Task: estimate the ML-DFT (r2SCAN) result for BaZn2(AsO4)2 (R-3).
Answer: bulk modulus B 77 GPa

Task: estimate the ML-r²SCAN+rVV10 result for glassy Si33.2K6.1B1.2O36.3N23.2 (remark: a learned potential made the glass).
Answer: E 93 GPa

Q: What does ML-r²SCAN+rVV10 with HSE06 band edges give for a Ru-for-Cd substitution (RuCd) in CdMgSe4Zn2 (P2) (remark: further charges may be stable)?
A: The ε(0/-1) − E_v is 2.22 eV.

Q: What does ML-r²SCAN with HSE06 band edges give for V5Si3 on ZnO(0001) (remark: this method failed a lab check)?
A: The Schottky barrier Φ_n is -0.67 eV.

Task: estimate the ML-DFT (r2SCAN) result for As3MoTi3 (Cmcm).
Answer: intraband plasma energy at the r2SCAN level 2.43 eV

Task: estimate the ML model of the study of a defect (r²SCAN, against HSE06's band edges) result for Mo on Al's site in GaAl3P4 (P-43m) (remark: further charges may be stable).
Answer: mid-gap defect formation energy in the most favourable chemical-potential limit 2.57 eV

Q: What does ML-DFT (r2SCAN) give for LiLaF4 (P21/c)?
A: The optical dielectric constant is 2.48.

Q: What does ML-r²SCAN+rVV10 give for the (100) facet of FLaO (Pnma)?
A: The ionization energy is 5.74 eV.

Task: estimate the ML-r²SCAN on a learned potential's paths result for O vacancy (V(O)) diffusion in Fe4La9O24Y3 (C2) (ion charge: -2, path: the easiest).
Answer: diffusion energy barrier 0.77 eV

Q: What does ML-DFT (r2SCAN) give for Sb solute in Co at 400 K?
A: The intergranular segregation free energy is -0.70 eV.

Q: What does ML-DFT (r2SCAN) give for crystalline Ag3Ni deposited on a-HfSiO4, with 4.5 interfacial O atoms per nm² (remark: a learned potential made the glass; this method failed a lab check)?
A: The effective work function of the metal on the dielectric is 5.85 eV.

Q: What does ML-r²SCAN+D3 give for glassy Te-Se-Ge-Sb (28 at.% Se, 17 at.% Ge and 11 at.% Sb, balance Te) (remark: a learned potential made the glass)?
A: The predicted electronic band gap ignoring tail states is 1.16 eV.